Surrogate-model predictions

| crystal | method | remark | work of separation [J/m²] |
|---|---|---|---|
| Ta<sub>4</sub>AlC<sub>3</sub>(0001) [P6<sub>3</sub>/mmc]/Nb<sub>2</sub>AlC(0001) [P6<sub>3</sub>/mmc] junction | ML-estimated r²SCAN+rVV10 | - | 6 |
| Be(0001) coating on NaF(001) | ML-estimated r²SCAN+rVV10 | this method failed a lab check: a work of adhesion's change between two substrates | 0.3 |
| TiO<sub>2</sub>(100) [P4<sub>2</sub>/mnm]/Li<sub>2</sub>ZrF<sub>6</sub>(10-10) [P-31m] junction | ML-estimated r²SCAN+rVV10 | - | 0.3 |
| YGe(010) [Cmcm]/CoPt(101) [P4/mmm] junction | ML-estimated r²SCAN+rVV10 | - | 3.2 |
| Fm-3m LaTe(100) on Pmn21 Te2SO7(010) | ML-estimated r²SCAN+rVV10 | this method failed a lab check: work of separation | 0.6 |
| R-3m Ca2AsI(10-14) on Fm-3m SnTe(100) | ML-estimated r²SCAN+rVV10 | - | 0.9 |
| Nb<sub>4</sub>N<sub>5</sub>(001) [I4/m]/Zr<sub>9</sub>S<sub>2</sub>(001) [I4<sub>1</sub>/amd] junction | ML-estimated r²SCAN+rVV10 | - | 3.5 |
| Pm-3m VRh3(100) on R-3m KLaS2(10-14) | ML-estimated r²SCAN+rVV10 | this method failed a lab check: work of separation | 1.6 |
| ZrSiS(001) [P4/nmm]/YCu<sub>5</sub>(10-10) [P6/mmm] junction | ML-estimated r²SCAN+rVV10 | - | 1.8 |
| ThTe(110) [Pm-3m]/PbI<sub>2</sub>(0001) [P6<sub>3</sub>mc] junction | ML-estimated r²SCAN+rVV10 | this method failed a lab check: work of separation | 0.6 |
| RuO<sub>2</sub>(101) [P4<sub>2</sub>/mnm]/Cr<sub>3</sub>C(010) [Pnma] junction | ML-estimated r²SCAN+rVV10 | - | 5.7 |
| Ti<sub>3</sub>Al(10-10) [P6<sub>3</sub>/mmc]/MoO<sub>2</sub>(100) [P4<sub>2</sub>/mnm] junction | ML-estimated r²SCAN+rVV10 | - | 4.2 |
| PbS(110) [Fm-3m]/InGaO<sub>3</sub>(11-20) [P6<sub>3</sub>/mmc] junction | ML-estimated r²SCAN+rVV10 | - | 0.9 |
| Nb<sub>3</sub>Se<sub>4</sub>(11-20) [P6<sub>3</sub>/m]/Nb<sub>4</sub>N<sub>5</sub>(100) [I4/m] junction | ML-estimated r²SCAN+rVV10 | - | 1.2 |
| CuAl(11-2) [C2/m]/V<sub>2</sub>GaC(10-10) [P6<sub>3</sub>/mmc] junction | ML-estimated r²SCAN+rVV10 | - | 2.4 |
| Sr<sub>3</sub>SiO(100) [Pnma]/Cu<sub>2</sub>O(110) [Pn-3m] junction | ML-estimated r²SCAN+rVV10 | - | 2.2 |